formula, theory, remark, separation work [J/m2]
bilayer MnNi2Te2, ML-r²SCAN+rVV10, this method failed a lab check, 0.398
Hg3AsSe4I (2L), ML-r²SCAN+rVV10, this method failed a lab check, 0.314
Ge2SbSe2 (2L), ML-r²SCAN+rVV10, this method failed a lab check, 0.347
CsF(H2O)2 (2L), ML-r²SCAN+rVV10, this method failed a lab check, 0.534
bilayer Ca(OLi)2, ML-r²SCAN+rVV10, this method failed a lab check, 0.380
Ni2TlSe3 (2L), ML-r²SCAN+rVV10, this method failed a lab check, 0.444
Cr3S4 (2L), ML-r²SCAN+rVV10, this method failed a lab check, 0.366
bilayer PbBi2Te4, ML-r²SCAN+rVV10, this method failed a lab check, 0.307
bilayer BiOI, ML-r²SCAN+rVV10, this method failed a lab check, 0.270
BL NbCl3 (SG #151), ML-r²SCAN+rVV10, this method failed a lab check, 0.208
GeP2Se4 (2L), ML-r²SCAN+rVV10, this method failed a lab check, 0.292
TeC4N2H8O4 (2L), ML-r²SCAN+rVV10, this method failed a lab check, 0.370